Machine-learning estimates:

non-crystalline Mg-B-O-N (cation ratio Mg:B = 78:22, N/(N+O) = 0.24) was studied in ML-DFT (r2SCAN) (remark: a learned potential made the glass), where its DC dielectric constant equals 9.3.

Within ML-r²SCAN+rVV10 with HSE06 band edges, a Pm-3m MgAu(100)/4H SiC(11-20) Schottky contact (remark: this method failed a lab check) is found to have a Schottky barrier Φ_n of 1.71 eV.

Within ML-DFT (r2SCAN), the MoTi/SiO2 interface (remark: a learned potential made the glass) is found to have an unrelaxed work of adhesion of 2.83 J m⁻².

Mo1 Te4 Ti1 (space group Pmn2_1, no. 31) was studied in ML-hybrid DFT (HSE06), where its predicted E_g equals 0.00 eV.

Within ML-DFT (r2SCAN), the (331) surface plane of Rh6 Si1 Y2 (space group Fm-3m, no. 225) is found to have a surface formation energy of 2.08 J m⁻².

Within ML-DFT (r2SCAN), Mo8 Rh1 (space group I4/mmm, no. 139) is found to have an unscreened plasma frequency of 5.48 eV.

Ti0.6B0.4O1.31N0.33 on a 4H-SiC substrate was studied in ML-r²SCAN with hybrid band edges (remark: a learned potential made the glass; this method failed a lab check), where its electron injection barrier equals -0.20 eV.

Within ML-hybrid DFT (HSE06), Cl1 F4 Fr5 (space group Immm, no. 71) is found to have a predicted E_g of 5.66 eV.